| compound | symmetry | system | method | remark | result |
|---|---|---|---|---|---|
| tetragonal Ag2BiSbTe4 | #119 | - | ML-r2SCAN+rVV10 | - | spectral position of the reflectivity minimum 585 nm |
| rhombohedral Cs4MgSb2 | #166 | - | ML-r2SCAN+rVV10 shifted to the HSE06 gap | - | index of refraction for c-polarized light (589 nm) 3.38 |
| hexagonal Al2Se3 | #169 | point defect Ni(Al) | ML-r2SCAN, against HSE06's band edges | - | distance of the deepest charge transition level from the closer band edge 1.02 eV |
| orthorhombic PbSnS4 | #62 | - | ML-r2SCAN + SOC | - | spin-splitting parameter α of the conduction band 0.0000 eV Å |
| monoclinic Sb2CdSiTe2S2 | #5 | - | ML-r²SCAN | - | density-of-states mass md* for holes 1.07 m0 |
| monoclinic Sc6Ge | #12 | - | ML-r²SCAN | - | hyperbolic bandwidth 0.000 eV |
| Na5Pr4Si4O16F | I-4 | As on Si's site, in the growth that favours it most | ML-r2SCAN with HSE06 band edges | further charges may be stable | E_form at the VBM (q = -1) 5.20 eV |
| MgLi2AgN | C2/m | - | ML-r²SCAN | - | absorptive part of the interband relative permittivity at 0.75 eV 15.6 |